Within ML-r2SCAN, the calcium hafnium zirconium nitride Ca3HfZr2N6 (P-1) (remark: without LO-TO splitting) is found to have a highest-frequency Γ mode without LO–TO splitting of 657 1/cm.

ordered Sn0.0625Si0.9375F4 (P-43m) was studied in ML-r2SCAN (remark: without LO-TO splitting), where its highest-frequency Γ mode without LO–TO splitting equals 1014 1/cm.

Na4La2O5 (Pnna) was studied in ML-r2SCAN (remark: without LO-TO splitting), where its highest-frequency Γ mode without LO–TO splitting equals 531 1/cm.

NiBaB2O5 (P1) was studied in ML-r2SCAN+U (remark: without LO-TO splitting), where its highest-frequency Γ mode without LO–TO splitting equals 1413 1/cm.

Within ML-r2SCAN, the Ca-Cu-Sn compound Ca2Cu2Sn (Immm) (remark: without LO-TO splitting) is found to have a highest-frequency Γ mode without LO–TO splitting of 201 1/cm.

Within ML-r2SCAN0, the strontium zinc titanium oxide Sr23ZnTi4O32 (Cm) (remark: without LO-TO splitting) is found to have a highest-frequency Γ mode without LO–TO splitting of 669 1/cm.

ScCa2AsO6 (P21/c) was studied in ML-r2SCAN (remark: without LO-TO splitting), where its highest-frequency Γ mode without LO–TO splitting equals 773 1/cm.

La2GeAsI7F2 (P-1) was studied in ML-r2SCAN+rVV10 (remark: without LO-TO splitting), where its highest-frequency Γ mode without LO–TO splitting equals 328 1/cm.

Within ML-r2SCAN, the manganese iridium selenide Mn2IrSe4 (Cm) (remark: without LO-TO splitting) is found to have a highest-frequency Γ mode without LO–TO splitting of 248 1/cm.

Mo5Gd2Br2O13 (P-1) was studied in ML-r2SCAN+U (remark: without LO-TO splitting), where its highest-frequency Γ mode without LO–TO splitting equals 807 1/cm.

Within ML-r2SCAN+rVV10, the europium titanium oxide Eu9TiO11 (P4) (remark: without LO-TO splitting) is found to have a highest-frequency Γ mode without LO–TO splitting of 552 1/cm.

Within ML-r2SCAN+U, CaSnO3 (R3c) (remark: without LO-TO splitting) is found to have a highest-frequency Γ mode without LO–TO splitting of 710 1/cm.

DyKSiO4 (Cc) was studied in ML-r2SCAN (remark: without LO-TO splitting), where its highest-frequency Γ mode without LO–TO splitting equals 1010 1/cm.

Within ML-r2SCAN+U, TlMnF4·H2O (C2/c) (remark: without LO-TO splitting) is found to have a highest-frequency Γ mode without LO–TO splitting of 3684 1/cm.

SnCdTa2Cl2O8 (P1) was studied in ML-r2SCANh (remark: without LO-TO splitting), where its highest-frequency Γ mode without LO–TO splitting equals 1002 1/cm.

the lithium magnesium technetium oxide Li2MgTc2O6 (P21) was studied in ML-r2SCAN (remark: without LO-TO splitting), where its highest-frequency Γ mode without LO–TO splitting equals 717 1/cm.

Sr2PbZrO6 (P21/c) was studied in ML-r2SCAN (remark: without LO-TO splitting), where its highest-frequency Γ mode without LO–TO splitting equals 705 1/cm.

SrCaCoN2 (C2/m) was studied in ML-r2SCAN (remark: without LO-TO splitting), where its highest-frequency Γ mode without LO–TO splitting equals 653 1/cm.

Within ML-HSE06, Cs2Tl8Al10HfSi9O40 (P1) (remark: without LO-TO splitting) is found to have a highest-frequency Γ mode without LO–TO splitting of 1148 1/cm.

Within ML-r2SCAN+U, MoMnMgLaO6 (Pc) (remark: without LO-TO splitting) is found to have a highest-frequency Γ mode without LO–TO splitting of 738 1/cm.

FrHf2P3O12 (R-3c) was studied in ML-r2SCAN (remark: without LO-TO splitting), where its highest-frequency Γ mode without LO–TO splitting equals 1213 1/cm.

Na4Cd2Si3O10 (C2/c) was studied in ML-r2SCAN (remark: without LO-TO splitting), where its highest-frequency Γ mode without LO–TO splitting equals 1041 1/cm.

the titanium silver tungsten oxide TiAg2WO6 (P4mm) was studied in ML-r2SCAN+rVV10 (remark: without LO-TO splitting), where its highest-frequency Γ mode without LO–TO splitting equals 904 1/cm.

Within ML-r2SCAN, Nb15GeW3O22 (Cmcm) (remark: without LO-TO splitting) is found to have a highest-frequency Γ mode without LO–TO splitting of 700 1/cm.